Estimates, from a fitted model

Columns: ML-estimated volume per atom [Å³]; ML-estimated θ_D [kelvins]; ML-estimated melting point [K]; ML-estimated ΔH_f [eV/atom]
RbYO2: 16.95 400 2135 -3.03
KCrF6: 14.31 226 538 -2.57
Ca2FeBrO3: 15.35 364 1578 -2.59
Li2Co2W3O12: 10.86 383 1398 -2.09
NaTmTe2O8: 12.45 379 1422 -1.91
LaTe2H12C5Br3: 15.31 180 510 -0.29
(NH4)2PbCl6: 15.38 201 480 -0.71
K3Sb2N2O6Cl0.03F6.97: 15.50 231 651 -1.79
Li2ZnCr4H4S16: 18.73 297 779 -0.61
BiSbAsH2F13: 14.09 206 491 -2.13
PrCu6Sb2Pd2Au: 16.08 244 1187 -0.34
NaORb: 18.82 264 960 -1.31
CBr3: 28.8 126 274 0.00
Ag4SeN2O2 (space group Pna2_1): 16.27 152 690 0.04
ScP3N3Cl9 (space group Pmn2_1): 24.9 198 486 -1.11
Na17P3Eu2: 33.9 192 626 -0.22